About these data: all values are estimated by a machine-learned model of the named method and are neither calculated nor measured. Some random noise has been added.

With estimated DFT (r2SCAN), the best-site segregation energy (interface minus semiconductor interior) for nitrogen at an interstitial site located at the Si(110)/IrO2 boundary (remark: an idealized interface) is -1.9 eV.
Within estimated hybrid DFT (HSE06), the pair binding energy for neutral pair from neutral constituents (isolated defects minus complex) for a Cd_Si-Cr_i pair in zinc-blende SiGe (ordered alloy structure) comes to about 1.6 eV.
For a substitutional Ag impurity at the La site paired with F at an interstitial site in rhombohedral AlLaO3 (R-3c, #167), we find the estimated hybrid DFT (HSE06) binding energy E_b (neutral pair from neutral constituents, > 0 is attractive) to be 0.7 eV.
Estimated work of separation (relaxed separated slabs minus the joined interface, per unit area, with the impurity on its preferred side) for Au(111) on B-terminated W2B(001) with hydrogen at a dose of 1.2e15 cm^-2 trapped beneath the film (remark: this method has passed no lab check, and failed one on pairs that react) (estimated r2SCAN+rVV10): 1.0 J/m².
The entry for MgF2(101) coated with Be(0001), with a sheet density of 1.1e15 zirconium atoms per cm² at the boundary (remark: this method failed a lab check: a work of adhesion's change between two substrates) records the estimated r2SCAN+rVV10 work of adhesion (energy per area to part the interface into relaxed surfaces, leaving the impurity where the energy is lower) as 1.3 J/m².
Checked the estimated DFT (r2SCAN) work of separation after relaxation for Ni(111)/Ta-terminated tungsten carbide-structured TaN(0001) with 1/4 ML of boron between film and substrate (remark: not checked against measurements) and got 6.11 J/m².
Density functional theory with estimated hybrid DFT (HSE06) puts the pair binding energy for phosphorus at a site normally held by S next to arsenic at a site normally held by S in monolayer WS2 (remark: all defects neutral) at 1.07 eV.
Entry for the complex formed when one cobalt atom in an interstitial position joins the vacancy-centred N4V cluster in diamond-cubic Ge (Fd-3m): estimated hybrid DFT (HSE06) interstitial binding energy (relative to the existing neutral cluster and a distant neutral interstitial, positive if bound) = 0.9 eV.
The association energy (neutral pair from neutral constituents, positive if bound) that estimated hybrid DFT (HSE06) assigns to Cu on Zr's site next to interstitial H in monoclinic ZrO2 (P21/c) is about 4.4 eV.
The estimated DFT (r2SCAN) relaxed work of adhesion for NiSi(210) coated with Bi(0001), with carbon at 3/4 monolayer coverage at the boundary (remark: not checked against measurements) is 0.57 J/m².
The predicted association energy (neutral defects, > 0 is attractive) for the complex formed by Ge-site H and Al in an interstitial position (H_{Ge}–Alᵢ) in zinc-blende SiGe (alloy in an ordered configuration), using estimated hybrid DFT (HSE06), is 4.0 eV.
For Ce(111) deposited over boron at an areal density of 8.1 nm^-2 on ZrC(001) (remark: this method has passed no lab check, and failed one on pairs that react), the work of adhesion (energy per area to part the interface into relaxed surfaces, leaving the impurity where the energy is lower) expected from estimated r2SCAN+rVV10 is 2.7 J/m².
With the estimated r2SCAN+rVV10 functional, the film-substrate work of separation (including relaxation, with the impurity remaining on the surface where it is more stable) for In(101) on Hf-terminated SrHfO3(101) with 6.0 atoms of chlorine per square nanometre between them (remark: this method failed a lab check: a work of adhesion's change between two substrates) works out to 1.23 J/m².
For reference, the estimated hybrid DFT (HSE06) binding energy (positive if they attract) (between neutral defects) for a niobium–copper defect pair (Nb_N–Cuᵢ) in sinoite (Si₂N₂O) is 0.2 eV.
Evaluating the relaxed work of separation (impurity left on the energetically preferred surface) for the interface between Pd(001) and O-terminated PtCoO2(0001) containing nitrogen at 12.2 atoms per nm² (remark: this method has passed no lab check, and failed one on pairs that react) with estimated r2SCAN+rVV10 gives about 0.4 J/m².
Checked the estimated hybrid DFT (HSE06) binding energy of the complex (neutral defects, energy released on pairing) for substitutional Cu on the B site next to substitutional Fe on the B site in zinc-blende boron arsenide and got 0.4 eV.
